README: all listed values are machine-learned estimates of what the stated method would give and should not be cited as calculations or measurements. Some random noise has been added.

Evaluating the relaxed work of adhesion for Pt(001) on Si2N2O(110) (sinoite structure) with B impurities at 6.9e14 cm⁻² between them (remark: not checked against measurements) with ML-r2SCAN gives about 1.9 J/m².
When the O monovacancy as a nearest neighbour of one Te atom in place of a host O atom in β-Ga2O3 is treated with ML-HSE06, the binding energy (cost of moving the two defects far apart, all species neutral) is -0.6 eV.
Using ML-HSE06, we find that the binding energy (energy released when two neutral defects form a neutral pair) for the first-neighbour pair formed by an interstitial F atom and the Ba-on-Ge substitution in Ge is 2.0 eV.
As for the Fe_i defect at the interface that SiGe(110) forms with ZrGe2 (remark: an idealized interface), the interfacial segregation energy with ML-r2SCAN comes out at about -1.73 eV.
Within ML-HSE06, the binding energy (energy released when two neutral defects form a neutral pair) for an interstitial C atom with one Al atom in place of a host La atom as its nearest neighbour in La2O3 comes to 1.9 eV.
Next is amorphous Ho2Si2O7 on Si(001) with Sn substituting for Si at the interface (remark: an idealized interface; a learned potential made the glass), where ML-r2SCAN puts the segregation energy (dopant energy at the best interface site minus that inside the semiconductor) at -0.1 eV.
The ML-HSE06 functional places the defect-defect binding energy for the first-neighbour pair formed by a single N interstitial and a single Ni atom replacing Ge in SiGe, ordered as zinc blende (the real alloy is random) (remark: all defects neutral) at 1.42 eV.
The defect-pair binding energy (all species neutral, positive for attraction) that ML-HSE06 assigns to W occupying one Ge site immediately neighbouring the Se_Ge substitutional defect in germanium is 1.52 eV.
Density functional theory with ML-r2SCAN puts the segregation energy for the H interstitial at the interface of TiPdGe on Si(001) (remark: an idealized interface) at about -0.6 eV.
Entry for N occupying one Si site at an interface site in the ZrGe/Si(111) stack (remark: an idealized interface): ML-r2SCAN interface segregation energy (lowest-energy interface site minus semiconductor bulk site) = about -3.05 eV.
The ML-r2SCAN segregation energy per dopant atom for interstitial Ni in the interfacial region of FeB4 (relaxed from COD 1512396)/Si(110) (remark: an idealized interface) is -1.5 eV.
